| Compound | Symmetry | Functional | Remark | Result |
|---|---|---|---|---|
| monoclinic CaGd₃Dy₃Al₆SeO₂₂ | C2/m | ML-HSE06 | 4f levels left out | predicted smallest valence-to-conduction band separation at the same k-point 4.22 eV |
| cubic Ca₃V₄Ga₄ | I4̄3m | ML-r2SCAN | - | rms band velocity at the Fermi level 1.72 ×10⁵ m/s |